These calculated values have been blurred a little, so none is exact

Calculations on Al at a site normally held by Hf immediately neighbouring the N-on-O substitution in baddeleyite-type HfO2 with approximate HSE06 yield a binding energy for Al_Hf(-1) + N_O(-1) → Al_Hf–N_O(-2) of -0.3 eV.
With approximate HSE06, we obtain for Ga occupying one Zr site immediately neighbouring Si at a site normally held by Zr in monoclinic ZrO2 (space group P21/c) (remark: the host may rearrange around Ga_Zr–Si_Zr(+2); the host may rearrange around Ga_Zr(+1)) a complex binding energy for total charge +2 of 0.52 eV.
With approximate DFT (r2SCAN), we obtain for interstitial vanadium diffusion in SiC (space group #216) (3C, q=0, unpaired electrons: 5) (remark: In r2SCAN, at the highest saddle, a mostly filled level lies 0.13 eV above the host's conduction edge, so with that method's gap the defect may not hold this charge there; If the spin changes on the way, to 3 unpaired electrons, the barrier in r2SCAN could be as low as 2.88 eV; If the spin changes on the way, to 3 unpaired electrons, the barrier in HSE06 could be as low as 2.90 eV; If the spin changes on the way, to 1 unpaired electrons, the barrier in r2SCAN in the smaller cell could be as low as 3.09 eV) a migration barrier (in all three dimensions) of 3.16 eV.
With approximate HSE06, we obtain for C substituting for O with C occupying one Al site as its nearest neighbour in α-Al2O3 (remark: a level of C_Al–C_O may be missing) a ε(+3/0) above the valence band maximum of 3.27 eV.
With approximate HSE06, we obtain for a complex of Zn on the Ga sublattice and a vacancy on the Ga sublattice at nearest-neighbour separation in hexagonal GaN (remark: Zn_Ga–v_Ga can rearrange into a lower defect) a binding energy (positive if they attract) (Zn_Ga(-1) + v_Ga(-1) → Zn_Ga–v_Ga(-2)) of -0.05 eV.